Neural-network predictions for possibly hypothetical materials (not calculations):

Calculations on amorphous silicon boron oxide (B/(Si+B) = 0.07) with ML-r2SCAN+rVV10 (remark: a learned potential made the glass) yield an E of 62 GPa. Calculations on monoclinic Co1 Os4 Sc2 Si2 W1 [Pm, no. 6] with ML-DFT (r2SCAN) yield a bulk modulus B<sub>0</sub> of 241 GPa. Calculations on double-layer FeP<sub>2</sub>S<sub>7</sub> with ML-r2SCAN+rVV10 (remark: this method failed a lab check) yield a work of separation of 0.226 J/m^2. Calculations on the (30-32) surface of Pd2Si [P-62m] with ML-r2SCAN+rVV10 yield a WF of 4.83 eV. With ML-r2SCAN+rVV10, we obtain for the (010) surface of OsAs2Se [Pnnm] a surface energy γ of 1.20 J/m^2. With ML-hybrid DFT (HSE06), we obtain for orthorhombic ordered Mg<sub>0.5</sub>Zn<sub>0.4375</sub>Cd<sub>0.0625</sub>SiAs<sub>0.25</sub>P<sub>1.75</sub> [Pmm2, no. 25] an estimated band-gap energy of 1.65 eV. Calculations on Ir incorporated on the Cd sublattice (IrCd) in tetragonal Al1 Cd2 Na1 S4 [I-42m, no. 121] (in the growth that favours it most) with ML-r2SCAN+rVV10 with HSE06 band edges (remark: further charges may be stable) yield a formation energy for E<sub>F</sub> in the middle of the band gap of 2.14 eV. With ML-HSE06 with spin–orbit coupling, we obtain for In0.4375Ga0.5625As/InAs0.1875P0.8125 on InAs0.9375Sb0.0625(001) (remark: this method failed a lab check) an E<sub>v</sub>(In<sub>0.4375</sub>Ga<sub>0.5625</sub>As) - E<sub>v</sub>(InAs<sub>0.1875</sub>P<sub>0.8125</sub>) of 0.37 eV. With ML-r2SCAN on a learned potential's paths, we obtain for La vacancy diffusion in tetragonal C1 La1 Th1 [P4/nmm, no. 129] (path: the easiest) an activation barrier for hopping of 0.88 eV. Calculations on the Ge/In<sub>0.4375</sub>Al<sub>0.5625</sub>As<sub>0.3125</sub>P<sub>0.1875</sub>Sb<sub>0.5</sub> interface, pseudomorphic on Si(001) with ML-HSE06 with spin–orbit coupling (remark: this method failed a lab check) yield an E<sub>v</sub>(Ge) - E<sub>v</sub>(In<sub>0.4375</sub>Al<sub>0.5625</sub>As<sub>0.3125</sub>P<sub>0.1875</sub>Sb<sub>0.5</sub>) of 0.13 eV. With ML-r2SCAN with HSE06 band edges, we obtain for Nd on In's site in CuInO2 [R-3m] (in the growth that favours it most) (remark: further charges may be stable) a formation energy for E<sub>F</sub> in the middle of the band gap of 0.82 eV. Calculations on monoclinic Ag5 Ge2 [C2/m, no. 12] with ML-DFT (r2SCAN) yield an estimated band-gap energy of 0.00 eV. Calculations on CaBeAlPN4 [P31] with ML-hybrid DFT (HSE06) yield a formation energy from the elements of -1.20 eV atom⁻¹. With ML-DFT (r2SCAN), we obtain for tetragonal Cu1 Ir1 O6 Sc1 [P4<sub>2</sub>nm, no. 102] a formation energy from the elements of -1.45 eV atom⁻¹. Calculations on single-layer h-BN supported on NbC(100) with ML-r2SCAN+rVV10 yield a rigid work of separation of 0.41 J/m^2. With ML-DFT (r2SCAN), we obtain for trigonal Al1 Ga2 Zr15 [P3m1, no. 156] a bulk modulus B<sub>0</sub> of 98 GPa. With ML-hybrid DFT (HSE06), we obtain for the (011) surface of Cs2Pd(SF4)2 [P-1] (from the bulk band edges) a VBM depth below vacuum of 7.07 eV. Calculations on amorphous Si86As14 oxide with ML-r2SCAN+rVV10 (remark: a learned potential made the glass) yield a formation energy per atom of -2.78 eV atom⁻¹. Calculations on amorphous Si-Y-Al-O-N (cation ratio Si:Y:Al = 54:28:18, N/(N+O) = 0.5) with ML-r2SCAN with HSE06's shift (remark: a learned potential made the glass; this method failed a lab check) yield an estimated Tauc-plot optical bandgap of 4.53 eV. Calculations on an O-site vacancy (VO) in rhombohedral ordered LiTa<sub>0.5</sub>Nb<sub>0.5</sub>O<sub>3</sub> [R3, no. 146] with ML-hybrid DFT (HSE06) (remark: further charges may be stable) yield a donor level (1+/0) above E<sub>v</sub> of 4.51 eV. With ML-DFT (r2SCAN), we obtain for monoclinic Ce1 La3 O9 [P2<sub>1</sub>/c, no. 14] an estimated band-gap energy of 1.40 eV. With ML-DFT (r2SCAN), we obtain for Co3Lu on amorphous HfO2 (remark: a learned potential made the glass; this method failed a lab check) a Φ<sub>m</sub>,eff of 3.59 eV. With ML-HSE06+D3, we obtain for SiW7Se16 [P-6m2] an estimated band-gap energy of 0.23 eV. With ML-DFT (r2SCAN), we obtain for cubic F7 Sr1 V1 [I-43m, no. 217] a m<sub>e</sub>* of 18.2 m₀. Calculations on S in the Ti matrix (T = 500 K) with ML-DFT (r2SCAN) yield a Gibbs energy of GB segregation of -0.51 eV. With ML-DFT (r2SCAN), we obtain for the (410) surface plane of cubic Cu1 Mn7 [Fm-3m, no. 225] a surface energy γ of 1.78 J/m^2. Calculations on the (100) surface plane of triclinic Ca2 H1 K1 O9 Pb3 [P-1, no. 2] with ML-DFT (r2SCAN) yield a VBM depth below vacuum of 5.37 eV. With ML-r2SCAN+rVV10, we obtain for orthorhombic ordered AuBr<sub>0.75</sub>Cl<sub>0.25</sub> [Cmm2, no. 35] a m<sub>e</sub>* of 0.72 m₀. With ML-r2SCAN+rVV10, we obtain for amorphous Sb–Te (7 at.% Sb and 93 at.% Te) (remark: a learned potential made the glass) an E of 19.6 GPa. Calculations on an ErAu<sub>2</sub>/AlGaN<sub>2</sub>(10-10) Schottky junction with ML-DFT (r2SCAN) yield an interfacial energy σ of 0.68 J/m^2. Calculations on In0.625Ga0.375As/In0.75Al0.25As0.5P0.5 on GaAs(110) with ML-HSE06 with spin–orbit coupling (remark: this method failed a lab check) yield an E<sub>c</sub>(In<sub>0.75</sub>Al<sub>0.25</sub>As<sub>0.5</sub>P<sub>0.5</sub>) - E<sub>c</sub>(In<sub>0.625</sub>Ga<sub>0.375</sub>As) of 0.38 eV. Calculations on the (201) surface plane of orthorhombic In3 Pt2 [Pnma, no. 62] with ML-DFT (r2SCAN) yield a WF of 4.31 eV.